Estimated by a model fitted to DFT

Calculations on cubic Ir (110) covered by hexagonal Hf$_5$Al$_3$N (10$\bar{1}$0) with ML-predicted r2SCAN+rVV10 yield a W$_{sep}$ of 5.5 J/m2. Calculations on Pm-3m NdCd(111) on Fm-3m YH2(111) with ML-predicted r2SCAN+rVV10 yield a W$_{sep}$ of 1.4 J/m2. With ML-predicted r2SCAN+rVV10, we obtain for cubic NbRuSb (100) covered by antifluorite Ir$_2$P (100) (remark: this method failed a lab check: work of separation) a W$_{sep}$ of 4.1 J/m2. With ML-predicted r2SCAN+rVV10, we obtain for hexagonal Ru$_2$B$_3$ (10$\bar{1}$1) covered by hexagonal Tc (0001) a W$_{sep}$ of 4.9 J/m2.